| Crystal | Symmetry | Method | Poisson ratio |
|---|---|---|---|
| LiCe3Ni9B18 | No. 160 | ML-r2SCAN | 0.24 |
| LaV2Ge2 | No. 139 | ML-r2SCAN | 0.24 |
| Sr2(SeO3)F2 | No. 62 | ML-r2SCAN | 0.29 |
| Ca4Mg3Sn3Rh7 | No. 229 | ML-r2SCAN | 0.30 |
| ScCuS2 | No. 62 | ML-r2SCAN | 0.30 |
| Sn2YRhO6 | No. 14 | ML-r2SCAN | 0.32 |
| Ti3AuN | Pm-3m | ML-r2SCAN | 0.26 |
| MgRhPtO6 | P-31c | ML-r2SCAN | 0.28 |
| ZrH5C9NO7 | No. 77 | ML-r2SCAN | 0.31 |
| Y10Al3As3 | No. 189 | ML-r2SCAN | 0.21 |
| Y6Tm4V5O25 | No. 7 | ML-r2SCAN+U | 0.29 |
| NbNiBi | F-43m | ML-r2SCAN | 0.32 |